{"compound": "Si0.66Ba0.3Ti0.04O1.02N0.46 glass", "method": "ML-r2SCAN", "remark": "a learned potential made the glass", "formation energy [eV/atom]": -2.44}
{"compound": "TeO2-SrO-TiO2 glass (molar ratio 50:39:11)", "method": "ML-r2SCAN", "remark": "a learned potential made the glass", "formation energy [eV/atom]": -2.22}
{"compound": "TiO2-doped SiO2 glass (13 mol% TiO2)", "method": "ML-r2SCAN", "remark": "a learned potential made the glass", "formation energy [eV/atom]": -2.94}
{"compound": "S35Se27Si20Ge18 glass", "method": "ML-r2SCAN+D3", "remark": "a learned potential made the glass", "formation energy [eV/atom]": -0.40}